## Ti4Hg5Bi3Se2 in Cmmm, No. 65
ML-r2SCAN+rVV10 results
wavelength (dip in reflectance): 499 nm